# Predictions of a model fitted to DFT for materials that may not exist (not first-principles results)

[ML-r2SCAN+rVV10 with HSE06 band edges] Fm-3m TbTe(100) on Pm-3m PbTiO3(110) (remark: this method failed a lab check; 4f levels left out): n-type SBH = 0.11 eV
[ML-r2SCAN+rVV10 with HSE06 band edges] Ni₃Sn₄(100) contact on LiCoO₂(10-14) (remark: this method failed a lab check): n-type SBH = 1.73 eV
[ML-r2SCAN+rVV10 with HSE06 band edges] Hf(0001) contact on Ta₃N₅(110) (remark: this method failed a lab check): n-type SBH = 0.14 eV
[ML-r2SCAN+rVV10 with HSE06 band edges] TiC(100) contact on Ba₂CaWO₆(001) (remark: this method failed a lab check): n-type SBH = 1.12 eV
[ML-r2SCAN+rVV10 with HSE06 band edges] Bi(01-15) contact on AlInN₂(100) [wurtzite (11-20)] (remark: this method failed a lab check): n-type SBH = 0.86 eV
[ML-r2SCAN+rVV10 with HSE06 band edges] TiSe₂(0001) contact on cubic CdS(111)A (remark: this method failed a lab check): n-type SBH = 1.60 eV
[ML-r2SCAN+rVV10 with HSE06 band edges] Fm-3m Ag(111) on P21/c Ba2TiO4(001) (remark: this method failed a lab check): n-type SBH = 3.27 eV
[ML-r2SCAN+rVV10 with HSE06 band edges] Ir(110) contact on LaLuO₃(100) (remark: this method failed a lab check): n-type SBH = 3.60 eV
[ML-r2SCAN+rVV10 with HSE06 band edges] TiO(20-1) contact on BiTaO₄(010) (remark: this method failed a lab check): n-type SBH = 0.87 eV
[ML-r2SCAN+rVV10 with HSE06 band edges] Ir(110) contact on Sm₂O₂S(0001) (remark: this method failed a lab check; 4f levels left out): n-type SBH = 1.86 eV
[ML-r2SCAN+rVV10 with HSE06 band edges] SrPd₅(10-10) contact on zinc-blende ZnO(110) (remark: this method failed a lab check): n-type SBH = 0.21 eV
[ML-r2SCAN+rVV10 with HSE06 band edges] ScRh₃(111) contact on BaHI(001) (remark: this method failed a lab check): n-type SBH = 1.18 eV
[ML-r2SCAN+rVV10 with HSE06 band edges] ZrSiSe(001) contact on Bi₄O₇(110) (remark: this method failed a lab check): n-type SBH = 1.32 eV
[ML-r2SCAN+rVV10 with HSE06 band edges] CuAl(001) contact on MoO₃(100) (remark: this method failed a lab check): n-type SBH = 0.20 eV
[ML-r2SCAN+rVV10 with HSE06 band edges] Mo₃B₂(201) contact on MnTe(0001) (remark: this method failed a lab check): n-type SBH = 0.95 eV
[ML-r2SCAN+rVV10 with HSE06 band edges] P63/mmc Mg(0001) on I-42d AgInS2(110) (remark: this method failed a lab check): n-type SBH = -0.19 eV
[ML-r2SCAN+rVV10 with HSE06 band edges] Ti₂GaN(0001) contact on GeSb₂Te₄(0001) (remark: this method failed a lab check): n-type SBH = -0.14 eV
[ML-r2SCAN+rVV10 with HSE06 band edges] TiN(100) contact on Na₂Te(110) (remark: this method failed a lab check): n-type SBH = 0.60 eV
[ML-r2SCAN+rVV10 with HSE06 band edges] Ti(0001) contact on FeGa₃(001), lattice match 2 (remark: this method failed a lab check): n-type SBH = 0.49 eV
[ML-r2SCAN+rVV10 with HSE06 band edges] Sr(10-10) contact on MgF₂(110) (remark: this method failed a lab check): n-type SBH = 1.37 eV
[ML-r2SCAN+rVV10 with HSE06 band edges] Mn₃Ga(112) contact on SiS₂(100) (remark: this method failed a lab check): n-type SBH = 1.40 eV
[ML-r2SCAN+rVV10 with HSE06 band edges] ScRh₃(100) contact on CdF₂(110) (remark: this method failed a lab check): n-type SBH = 0.04 eV
[ML-r2SCAN+rVV10 with HSE06 band edges] TiN(100) contact on ZnCl₂(110) (remark: this method failed a lab check): n-type SBH = 1.14 eV
[ML-r2SCAN+rVV10 with HSE06 band edges] MoP(10-11) contact on SiC₂N₄(100), lattice match 2 (remark: this method failed a lab check): n-type SBH = 3.34 eV
[ML-r2SCAN+rVV10 with HSE06 band edges] AuSn(0001) contact on KZnF₃(100) (remark: this method failed a lab check): n-type SBH = 2.58 eV
[ML-r2SCAN+rVV10 with HSE06 band edges] Pt₂Si(112) contact on SrCu₂O₂(100) (remark: this method failed a lab check): n-type SBH = 2.13 eV
[ML-r2SCAN+rVV10 with HSE06 band edges] Ru₅Si₃(010) contact on Bi₂O₂Te(101) (remark: this method failed a lab check): n-type SBH = -0.50 eV
[ML-r2SCAN+rVV10 with HSE06 band edges] Pt(110) contact on CuBSe₂(110) (remark: this method failed a lab check): n-type SBH = 1.63 eV
[ML-r2SCAN+rVV10 with HSE06 band edges] TaRu(101) contact on Sb₂Se₃(100) (remark: this method failed a lab check): n-type SBH = 0.63 eV
[ML-r2SCAN+rVV10 with HSE06 band edges] Cd(0001) contact on La₄Ti₃O₁₂(10-14), lattice match 2 (remark: this method failed a lab check): n-type SBH = 1.03 eV
[ML-r2SCAN+rVV10 with HSE06 band edges] ScAl₃(110) contact on Bi₂O₃(10-1) (remark: this method failed a lab check): n-type SBH = 0.76 eV
[ML-r2SCAN+rVV10 with HSE06 band edges] P63/mmc Zr3Al3C5(0001) on P-4m2 AlInAs2(100) [zincblende (110)], fit 2 (remark: this method failed a lab check): n-type SBH = 0.70 eV